Rough figures, taken from calculations and perturbed at random.

Approximate r²SCAN (VASP, unrelaxed) predicts the segregation energy from the bulk for Ga substituting for Si in plane 3 (site 3, 4 Si neighbors) at the a-Ni0.50Si0.50/Si interface, sample 4 to be about -0.12 eV.
Based on approximate r²SCAN (VASP, unrelaxed, k points: 2, spin orbit: False), the segregation energy from the bulk for Sn substituting for Si in atomic layer 1 of the interface between amorphous Ti0.50Si0.50 and Si (site 2, coordinated by 2 Ti and 2 Si, sample 10) is estimated at about -1.12 eV.
With exchange and correlation described by approximate HSE06 + spin-orbit coupling, the segregation energy from the bulk for P_Ge at the a-Ti0.50(Si,Ge)0.50/Si0.5Ge0.5 contact (plane 2, site 3, 2 Ge + 2 Si neighbours, sample 9) is -0.60 eV.
Using approximate r²SCAN (VASP, relaxed), we find that the segregation energy from the bulk for Ga for Si in plane 2 (site 1, with 3 Ge and 1 Si as neighbours) at a contact of amorphous Ti0.50(Si,Ge)0.50 on Si0.5Ge0.5, sample 4 is -0.44 eV.
The approximate r²SCAN (Ansatz, unrelaxed) result for the segregation energy from the bulk of P for Si in the film (site 12, with 7 Ti and 1 Si as neighbours) at a contact of amorphous Ti0.50Si0.50 on Si, wide sample 1 is about -0.99 eV.
Q: What is the approximate HSE06 + spin-orbit coupling segregation energy from the bulk for substitutional As on Si site 1 (1 Ti and 3 Si neighbors) in the film of the amorphous Ti0.50Si0.50/Si contact (sample 10)? A: about -0.71 eV.
Note that the approximate HSE06 + spin-orbit coupling segregation energy from the bulk for Ga for Ge in plane 5 (site 3, with 1 Ge and 3 Si as neighbours) at a contact of amorphous Ti0.33(Si,Ge)0.67 on Si0.5Ge0.5, sample 4 is about -0.49 eV.
For a system consisting of the boron dopant occupying void site 1, next to 2 Pt, in the amorphous Pt0.50Si0.50 layer of a contact to silicon (sample 3), the approximate HSE06 + spin-orbit coupling segregation energy from the bulk is 0.38 eV.
With the approximate HSE06 + spin-orbit coupling functional, the segregation energy from the bulk for the Se-doped a-Ti0.50Si0.50/Si contact (wide-cell sample 1, dopant on Si site 8 in plane 5, with 4 Si neighbors) works out to -0.30 eV.
Based on approximate HSE06 (Ansatz, unrelaxed), the segregation energy from the bulk for Si-site Al at the junction of amorphous Ti0.50(Si,Ge)0.50 with Si0.5Ge0.5 (wide sample no. 3, plane 3, site no. 1, local environment: 1 Ge, 3 Si) is estimated at about -0.16 eV.
For Ga_Ge at the a-Ti0.33(Si,Ge)0.67/Si0.5Ge0.5 contact (plane 2, site 3, 2 Ge + 2 Si neighbours, sample 2), the segregation energy from the bulk at the approximate r²SCAN (Ansatz, on VASP's structure) level of theory is -0.4 eV.
Note on substitutional C on Si site 11 (7 Ti and 2 Si neighbors) in the film of the amorphous Ti0.50Si0.50/Si contact (sample 7): segregation energy from the bulk with approximate r²SCAN (VASP, relaxed, k points: 4) is about -0.53 eV.
For the segregation energy from the bulk for Al substituting for Si in plane 2 (site 4, 4 Si neighbors) at the a-Pt0.50Si0.50/Si interface, sample 2, the approximate HSE06 + spin-orbit coupling value is -0.56 eV.
This section concerns Ga for Si in the film (site 1, with 1 Ge and 3 Si as neighbours) at a contact of amorphous Ti0.50(Si,Ge)0.50 on Si0.5Ge0.5, sample 7, whose segregation energy from the bulk in approximate r²SCAN (VASP, relaxed) is about -0.34 eV.
For the segregation energy from the bulk for C_Ge at the a-Ti0.50(Si,Ge)0.50/Si0.5Ge0.5 contact (plane 5, site 3, 3 Ge + 1 Si neighbours, sample 9), the approximate r²SCAN (Ansatz, on VASP's structure) value is about 0.19 eV.
